# Output of a DFT surrogate for materials that may not exist (not calculations)

With ML-DFT-r2SCAN, we obtain for Bi-N glass (34 at.% N, balance Bi) (remark: a learned potential made the glass) an energy of formation from the elements of 0.06 eV atom⁻¹.